Within ML-r2SCAN meta-GGA, a (114)-oriented surface of cadmium cobalt selenide Cd₃CoSe₄ [P4̄m2, no. 115] is found to have an ionisation energy of 5.75 eV.

Within ML-HSE06 hybrid DFT, Pd on the Be site (PdBe) in BeCdSi₂P₄ [I4̄, no. 82] (remark: further charges may be stable) is found to have an ε(+1/0) − Ev of 0.29 eV.

Within ML-HSE06+SOC, the Ge₁₋ₓSnₓ (x = 0.0625)/GaAs₀.₂₅P₀.₆₂₅Sb₀.₁₂₅ interface (substrate: GaAs(110)) (remark: this method failed a lab check) is found to have a CBM of GaAs₀.₂₅P₀.₆₂₅Sb₀.₁₂₅ relative to Ge₀.₉₃₇₅Sn₀.₀₆₂₅ of 0.34 eV.

BaCaS10 [Pmmm] was studied in ML-r2SCAN meta-GGA, where its incompressibility equals 25.6 GPa.

Within ML-r2SCAN meta-GGA, yttrium sulfide (Y₂S₃) [P2₁/m, no. 11] (remark: without LO-TO splitting) is found to have a highest Γ-point phonon frequency of 345 cm-1.

the terbium yttrium selenide Tb₂Y₄Se₉ [Cmmm, no. 65] was studied in ML-r2SCAN+rVV10, where its heat of formation equals -2.17 eV/atom.

Within ML-r2SCAN+rVV10 with HSE06 band edges, I41/amd Sn(110) on Fd-3m MgAl2O4(111) (remark: this method failed a lab check) is found to have a Schottky barrier height for electrons of 3.41 eV.

Ga8Fe21Sn4Se3 [P63/mmc] was studied in ML-r2SCAN meta-GGA, where its modulus of rigidity (G) equals 42.8 GPa.

The (103) surface of NaScSnO4 [Pnma] was studied in ML-r2SCAN meta-GGA, where its ionisation energy equals 5.80 eV.

La₇InSb₈O₈N₁₆ [Cm, no. 8] was studied in ML-HSE06 hybrid DFT, where its predicted E_gap equals 2.35 eV.

Within ML-r2SCAN with HSE06 band edges, the YB₁₂/In₂AsP(110) contact (remark: this method failed a lab check) is found to have a Schottky barrier height for electrons of -0.24 eV.

Within ML-r2SCAN meta-GGA, amorphous Al79La21 oxynitride with 64% N (remark: a learned potential made the glass) is found to have a total dielectric constant (electronic + ionic) of 14.3.

Within ML-r2SCAN meta-GGA, the Ir–Cr antisite pair in W-Cr-Ir compound WCr₄Ir [F4̄3m, no. 216] (charge: 0) is found to have a site-exchange energy for two neighboring atoms of 0.52 eV.

melt-quenched amorphous 48B₂O₃·28Sc₂O₃·24Na₂O was studied in ML-r2SCAN with HSE06's shift (remark: a learned potential made the glass; this method failed a lab check), where its predicted Tauc band gap equals 6.14 eV.

Within ML-r2SCAN meta-GGA, the (12-32) surface of Ba7In(BO3)6 [R-3] is found to have a vacuum work function of 5.09 eV.

amorphous Fe82Sr9Ti9 oxide was studied in ML-r2SCAN meta-GGA (remark: a learned potential made the glass), where its total dielectric constant (electronic + ionic) equals 15.9.